Surrogate-model predictions

surrogate r2SCAN+rVV10 predicts that Cu$_2$O(110) on a Ba$_2$ZrO$_4$(001) substrate has a work of separation of 1.7 J/m².

surrogate r2SCAN+rVV10 gives WS$_2$(0001) on a Xe(111) substrate a work of separation of 0.1 J/m².

surrogate r2SCAN+rVV10 predicts that AlF$_3$(01$\bar{1}$2) on a Ba$_3$GeO(010) substrate has a work of separation of 1.1 J/m².

surrogate r2SCAN+rVV10 predicts that FeSn(10$\bar{1}$0) on a SnSe(100) (Pnma) substrate (remark: this method failed a lab check: work of separation) has a work of separation of 0.8 J/m².

surrogate r2SCAN+rVV10 gives Nb$_5$Ge$_3$(101) on a ZnGeN$_2$(010) substrate (remark: this method failed a lab check: work of separation) a work of separation of 3 J/m².

surrogate r2SCAN+rVV10 predicts that NdPt$_2$(110) on an YIr$_2$(110) substrate has a work of separation of 4.5 J/m².

surrogate r2SCAN+rVV10 predicts that Bi$_2$Ru$_2$O$_7$(100) on a Fe$_2$B(001) substrate has a work of separation of 2.4 J/m².

surrogate r2SCAN+rVV10 gives AuZn(111) on a LiGa(111) substrate a work of separation of 2.3 J/m².

surrogate r2SCAN+rVV10 gives NbIr$_3$(110) on an AlInP$_2$(100) [zincblende (110)] substrate (remark: this method failed a lab check: work of separation) a work of separation of 4 J/m².

surrogate r2SCAN+rVV10 gives TaSb$_2$(10$\bar{1}$) on a t-HfO$_2$(001) substrate (remark: this method failed a lab check: work of separation) a work of separation of 0.4 J/m².

surrogate r2SCAN+rVV10 gives TiB$_2$(0001) on a CoSn$_2$(110) substrate a work of separation of 3.6 J/m².

surrogate r2SCAN+rVV10 predicts that I4/mmm Ba2ZnN2(110) on P2/c ScNbO4(110) has a work of separation of 1.5 J/m².